Values estimated by a neural network.

Task: estimate the ML-HSE06 result for Li3GdV2O8 [P-3m1].
Answer: reflectivity below the band gap 0.084

Task: estimate the ML-r2SCAN+U and PBEsol+U result for PtAl₄B₂O₁₀ [P2₁/c, No. 14].
Answer: reflectivity below the band gap 0.106

Q: What does ML-r²SCAN give for SrAgOF [P4/nmm, No. 129]?
A: The reflectivity below the band gap is 0.105.

Task: estimate the ML-r²SCAN result for ZnZrN2 [I41/amd].
Answer: reflectivity below the band gap 0.253

Task: estimate the ML-HSE06 result for BaAlBS₄ [Cm, No. 8].
Answer: reflectivity below the band gap 0.122

Q: What does ML-r²SCAN give for BiSc₃O₆ [Pca2₁, No. 29]?
A: The reflectivity below the band gap is 0.152.

Task: estimate the ML-r²SCAN result for Hg₂ZnO₂(TeO₄) [P1̄, No. 2].
Answer: reflectivity below the band gap 0.138

Task: estimate the ML-HSE06 result for Na₂Er₂Bi₂TeO₁₀ [P2₁/c, No. 14].
Answer: reflectivity below the band gap 0.110

Task: estimate the ML-HSE06 result for CoPC₂ [I4̄2d, No. 122].
Answer: reflectivity below the band gap 0.279

Q: What does ML-r²SCAN give for K₃VOS₃ [Cmc2₁, No. 36]?
A: The reflectivity below the band gap is 0.092.

Q: What does ML-HSE06 give for LiSnN [P2₁/c, No. 14]?
A: The reflectivity below the band gap is 0.239.

Task: estimate the ML-HSE06 result for ScAsS₃ [C2/m, No. 12].
Answer: reflectivity below the band gap 0.201

Q: What does ML-r2SCAN and r2SCAN+rVV10 give for CsNa2SbSe2S2 [I-42m]?
A: The reflectivity below the band gap is 0.110.

Task: estimate the ML-HSE06 result for BaHgO₂ [R3̄m, No. 166].
Answer: reflectivity below the band gap 0.082

Task: estimate the ML-HSE06 result for PbMoOF₄ [Pbcm, No. 57].
Answer: reflectivity below the band gap 0.095

Task: estimate the ML-r2SCAN and r2SCAN+rVV10 result for AlSiTe₂Se [P3̄1m, No. 162].
Answer: reflectivity below the band gap 0.239

Q: What does ML-r2SCAN and HSE06 give for Cs₂ZrF₆ [P3̄m1, No. 164]?
A: The reflectivity below the band gap is 0.0364.

Q: What does ML-r²SCAN give for Ce₃Hf₂Zr₄F₃₆ [R32, No. 155]?
A: The reflectivity below the band gap is 0.0588.

Q: What does ML-HSE06 give for Mg₅Se₄S [Immm, No. 71]?
A: The reflectivity below the band gap is 0.166.

Task: estimate the ML-r2SCAN and r2SCAN+rVV10 result for Lu₄GePt₂O₁₁ [P312, No. 149].
Answer: reflectivity below the band gap 0.146

Q: What does ML-HSE06 give for Al₂(CN₂)₃ [R3̄c, No. 167]?
A: The reflectivity below the band gap is 0.095.

Q: What does ML-r²SCAN give for Sr₄N₂Se [Cmcm, No. 63]?
A: The reflectivity below the band gap is 0.187.

Q: What does ML-r²SCAN give for CaMgS₂ [R32, No. 155]?
A: The reflectivity below the band gap is 0.137.

Task: estimate the ML-HSE06 result for Ca₅Ti₆GeO₁₉ [P1, No. 1].
Answer: reflectivity below the band gap 0.128

Q: What does ML-r2SCAN and r2SCAN+rVV10 give for Li₄H₆FBa₃Cd [I4̄, No. 82]?
A: The reflectivity below the band gap is 0.159.

Task: estimate the ML-HSE06 result for Ga2Sn2O7 [I4/m].
Answer: reflectivity below the band gap 0.097

Task: estimate the ML-HSE06 result for Sr₂MgWS₆ [I4/m, No. 87].
Answer: reflectivity below the band gap 0.222

Task: estimate the ML-r²SCAN result for BiNb₃(AsO₄)₆ [R3, No. 146].
Answer: reflectivity below the band gap 0.095

Task: estimate the ML-r²SCAN result for Sr₂Al₂GeO₇ [Cmcm, No. 63].
Answer: reflectivity below the band gap 0.0668

Task: estimate the ML-r2SCAN and r2SCAN+rVV10 result for AuAlGeSe4 [I-4].
Answer: reflectivity below the band gap 0.237

Q: What does ML-HSE06 give for BaB₂Te₄ [Cc, No. 9]?
A: The reflectivity below the band gap is 0.196.

Task: estimate the ML-HSE06 result for Sr6YRh(BO3)6 [R-3].
Answer: reflectivity below the band gap 0.079